{"formula": "AlAs0.4375Sb0.5625/In0.25Al0.75As0.8125Sb0.1875 on Zn0.25Cd0.75Se(001)", "xc": "ML-HSE06+SOC", "remark": "this method failed a lab check", "VBO (AlAs₀.₄₃₇₅Sb₀.₅₆₂₅ relative to In₀.₂₅Al₀.₇₅As₀.₈₁₂₅Sb₀.₁₈₇₅) [eV]": 0.1}
{"formula": "AlSb/InAs₀.₂₅P₀.₇₅ (substrate: Hg₀.₁₈₇₅Cd₀.₈₁₂₅S(110))", "xc": "ML-HSE06+SOC", "remark": "this method failed a lab check", "VBO (AlSb relative to InAs₀.₂₅P₀.₇₅) [eV]": 0.8}